Properties predicted by machine learning (not first-principles results).

ML-DFT (r2SCAN) run on Tl₂Fe₃S₄ in #72 finished: static permittivity = 26.4
ML-r2SCAN and HSE06 run on HfNp₂CdSb₂O₈F₈ in #1 finished: static permittivity = 13.3
ML-r2SCAN+U and HSE06 run on ordered Ba₀.₅Sr₁.₅SiO₄ in #4 finished: static permittivity = 14.4
ML-DFT (r2SCAN) run on TaSbO₅ in #15 finished: static permittivity = 24.9
ML-r2SCAN and r2SCAN+rVV10 run on Na10Cu4Re2Se12S in P-42m finished: static permittivity = 7.6
ML-DFT (r2SCAN) run on RbCaZrTcP₃O₁₃ in #15 finished: static permittivity = 10.1
ML-DFT (r2SCAN) run on C₁₂H₈IN₃ in #2 finished: static permittivity = 4.26
ML-DFT (r2SCAN) run on Sr₅Lu₈Hg₄O₂₁ in #1 finished: static permittivity = 14.9
ML-DFT (r2SCAN) run on ThNpO₄ in #227 finished: static permittivity = 22.7
ML-r2SCAN+U run on RbH₆Si₁₂C₁₂O₃I in #11 finished: static permittivity = 6.6
ML-r2SCAN0 run on Ba2Hg(BO3)2 in Pbca finished: static permittivity = 8.7
ML-DFT (r2SCAN) run on Ni₂CaF₆ in #162 finished: static permittivity = 5.60